Estimated by a model fitted to DFT

- Ni<sub>3</sub>Si (110)/Ba<sub>2</sub>ZrS<sub>4</sub> (101) interface: ML-r2SCAN+rVV10 (remark: this method failed a lab check: work of separation) work of separation 1.4 J/m²
- BaPbO<sub>3</sub> (110)/ThSiO<sub>4</sub> (110) interface: ML-r2SCAN+rVV10 work of separation 1.4 J/m²
- MoC (10-10)/TaSi<sub>2</sub> (10-11) interface: ML-r2SCAN+rVV10 work of separation 4.2 J/m²
- Ni(001) on Si2N2O(110) (sinoite structure): ML-r2SCAN+rVV10 (remark: this method failed its lab check) work of separation 2.3 J/m²
- F-43m BP(110) on Pnma CaSnO3(100): ML-r2SCAN+rVV10 work of separation 2.4 J/m²
- TiN (100)/La<sub>2</sub>Sn<sub>2</sub>O<sub>7</sub> (100) interface: ML-r2SCAN+rVV10 (remark: this method failed a lab check: work of separation) work of separation 1.6 J/m²
- rutile-structured TiO<sub>2</sub> (101)/CuPd (110) interface: ML-r2SCAN+rVV10 (remark: this method failed a lab check: a work of adhesion's change between two substrates) work of separation 1.1 J/m²
- Ge (100)/K<sub>2</sub>Se (111) interface: ML-r2SCAN+rVV10 work of separation 0.6 J/m²
- Mo<sub>3</sub>Te<sub>4</sub> (10-11)/PdHg (101) interface: ML-r2SCAN+rVV10 work of separation 1.1 J/m²
- P6/mmm MgB2(10-11) on P42/mnm RuO2(100): ML-r2SCAN+rVV10 work of separation 4.2 J/m²
- CsICl<sub>2</sub> (10-11)/RuSb<sub>2</sub> (110) interface: ML-r2SCAN+rVV10 work of separation 1.1 J/m²
- LaB<sub>6</sub> (111)/K<sub>2</sub>Pt (111) interface: ML-r2SCAN+rVV10 (remark: this method failed a lab check: work of separation) work of separation 0.8 J/m²
- HfRu (100)/Nb<sub>5</sub>B<sub>6</sub> (010) interface: ML-r2SCAN+rVV10 work of separation 6.8 J/m²
- P63/mmc Zn(0001) on P-3m1 MgBr2(0001): ML-r2SCAN+rVV10 (remark: this method failed a lab check: work of separation) work of separation 0.3 J/m²
- Au (111)/BeSe (100) interface: ML-r2SCAN+rVV10 (remark: this method failed a lab check: work of separation) work of separation 1.1 J/m²
- YMg (100)/HfRu (111) interface: ML-r2SCAN+rVV10 work of separation 4 J/m²
- Im-3m W(110) on Fm-3m La(100): ML-r2SCAN+rVV10 work of separation 3 J/m²
- I4/mcm Hf2Si(211) on P63/mmc InSe(0001): ML-r2SCAN+rVV10 (remark: this method failed a lab check: work of separation) work of separation 1.4 J/m²
- Ibam SiSe2(110) on P4mm PbTiO3(100): ML-r2SCAN+rVV10 work of separation 0.3 J/m²
- hexagonal La (0001)/MgPd (110) interface: ML-r2SCAN+rVV10 work of separation 2.2 J/m²
- C2/m Sr2Ru3O10(100) on Fm-3m Rh(100): ML-r2SCAN+rVV10 work of separation 1.9 J/m²
- Ba<sub>3</sub>P<sub>4</sub> (010)/GeSe (100) interface: ML-r2SCAN+rVV10 work of separation 0.6 J/m²
- P4/mmm FePt(100) on I-42d SiO2(001): ML-r2SCAN+rVV10 (remark: this method failed a lab check: work of separation) work of separation 2 J/m²
- Ti<sub>9</sub>Se<sub>2</sub> (010)/LaNi<sub>2</sub> (110) interface: ML-r2SCAN+rVV10 work of separation 2.5 J/m²